Estimated by a model fitted to DFT

- 4H-SiC, nearest-neighbor F_Si–Be_Si pair: estimated HSE06 pairing energy (Be_Si′ + F_Si^•• -> (Be_Si–F_Si)^•, energy released on pairing) 2.44 eV